Formula; Space group; System; Functional; Remark; Result
MgON glass (52 at.% Mg, 39.8 at.% O and 8.2 at.% N); -; -; ML-r²SCAN; a learned potential made the glass; energy of formation per atom -2.2 eV/atom
ScNiGa2 on β-Ga2O3(010); -; -; ML-r²SCAN; -; areal energy density of the interface -0.2 J/m²
silicon sodium oxide glass (Na/(Si+Na) = 0.45); -; -; ML-r2SCAN with HSE06's shift; "a learned potential made the glass; this method failed a lab check"; predicted Eg (Tauc) 5.5 eV
monoclinic Li3Zn2TaO6; C2/m; La incorporated on the Li sublattice, growth conditions giving the lowest defect formation energy; ML-r2SCAN with HSE06 band edges; further charges may be stable; formation energy ΔEf with the Fermi level at the center of the bandgap 0.8 eV